Every entry in this file is a machine-learned estimate of what the listed functional would return, not a calculated or measured result. Some random noise has been added.

Using ML-predicted r2SCAN, we find that the segregation energy (minimum dopant energy over interface sites minus its energy within the semiconductor) for a single S atom replacing Ge at the ScNi2Ga/Ge (001) interface (remark: an idealized interface) is -2.6 eV.
Turning to P on a host lattice site at the buried interface of a-Si0.7Ge0.3O2-covered Si (001) (remark: an idealized interface; a learned potential made the glass), the ML-predicted r2SCAN interface segregation energy amounts to -0.98 eV.
Evaluating the relaxed work of adhesion for the Ti (0001)-on-BaO-terminated BaZrO3 (001) interface carrying a sheet density of 8.5e14 Cl atoms per cm² (remark: this method failed a lab check: a work of adhesion's change between two substrates) with ML-predicted r²SCAN+rVV10 gives 0.64 J/m2.
Q: What is the ML-predicted r2SCAN relaxed work of separation (impurity left on the energetically preferred surface) for the Pb (111)/B-terminated TaB2 (0001) boundary decorated with 6.7e14 B atoms per square centimetre (remark: not checked against measurements)? A: about 0.56 J/m2.
With ML-predicted HSE06, the attachment energy (one extra neutral interstitial joining a neutral cluster, positive if bound) for the complex formed when one Zn atom in an interstitial position joins a single Sn2V defect in diamond cubic Si (Fd-3m) is 3.4 eV.
The value we adopt for the ML-predicted HSE06 association energy for neutral pair from neutral constituents (positive if bound) of the Sc_i-Ru_Si complex in zinc-blende SiGe (long-range-ordered alloy) is 1.55 eV.
In the ML-predicted HSE06 description of a vacant site bordered by three Sn and one S in substitutional positions in diamond cubic Si (Fd-3m), the total association energy (energy released when the vacancy and all dopants come together, all species neutral) is 5.66 eV.
Turning to the (Se$_{O}$ + In$_{Si}$) complex in zircon-type hafnium(IV) silicate, the ML-predicted HSE06 binding energy (positive if they attract) (between neutral defects) amounts to about 1.0 eV.
The ML-predicted HSE06 binding energy of the complex for neutral defects (> 0 is attractive) for B on Zn's site next to interstitial Fe in cubic ZnTe is about 2.48 eV.
